Machine-learning estimates, not calculations

* tetragonal CuAlSe2 (101) on top of tetragonal BaTiO3 (110): ML-r2SCAN+rVV10 work of separation (WoS) 1.25 J m-2
* cubic ScB12 (111) on top of rhombohedral Ga2O3 (0001): ML-r2SCAN+rVV10 (remark: this method failed a lab check: work of separation) work of separation (WoS) 2.05 J m-2
* cubic Ca (100) on top of orthorhombic K2PtS2 (001): ML-r2SCAN+rVV10 (remark: this method failed a lab check: work of separation) work of separation (WoS) 0.54 J m-2
* I-4 Ti3Ge(101) on P63/mmc V2AlC(0001): ML-r2SCAN+rVV10 work of separation (WoS) 4.36 J m-2
* hexagonal Hf5Ge3 (10-10) on top of B2 TbMg (100): ML-r2SCAN+rVV10 work of separation (WoS) 2.93 J m-2
* hexagonal Mg (10-10) on top of cubic Mg2Sn (111): ML-r2SCAN+rVV10 (remark: this method failed a lab check: work of separation) work of separation (WoS) 0.88 J m-2
* hexagonal Ru (10-10) on top of body-centered tetragonal In (110): ML-r2SCAN+rVV10 work of separation (WoS) 3.14 J m-2
* orthorhombic SrN6 (011) on top of cubic TiPtGe (110): ML-r2SCAN+rVV10 work of separation (WoS) 1.23 J m-2